ML-r²SCAN+rVV10 gives Pmn21 WTe2(001) on P-3m1 SnSe2(0001) (remark: this method failed a lab check) a work of separation of 0.29 J/m^2.
ML-r²SCAN+rVV10 gives TiTc(100) [Pm-3m] on top of BaMg2Bi2(0001) [P-3m1] (remark: this method failed a lab check) a work of separation of 2.60 J/m^2.
ML-r²SCAN+rVV10 predicts that Cu2SnTe3(010) [Imm2] on top of BeSe(100) [F-43m] (remark: this method failed a lab check) has a work of separation of 0.46 J/m^2.
ML-r²SCAN+rVV10 predicts that PtTe2(0001) [P-3m1] on top of Cu2CdGeTe4(110) [I-42m] (remark: this method failed a lab check) has a work of separation of 0.38 J/m^2.
ML-r²SCAN+rVV10 gives BeS(110) [F-43m] on top of La4Ti3O12(01-12) [R-3] (remark: this method failed a lab check) a work of separation of 1.40 J/m^2.
ML-r²SCAN+rVV10 gives CaCN2(01-12) [R-3m] on top of GeC2N4(100) [Pn-3m], coincidence cell 2 (remark: this method failed a lab check) a work of separation of 0.91 J/m^2.
ML-r²SCAN+rVV10 gives CaMg2As2(10-11) [P-3m1] on top of AlP(110) [F-43m] (remark: this method failed a lab check) a work of separation of 0.62 J/m^2.
ML-r²SCAN+rVV10 predicts that ZnO(11-20) [P6_3mc] on top of WSe2(0001) [P6_3/mmc] (remark: this method failed a lab check) has a work of separation of 0.44 J/m^2.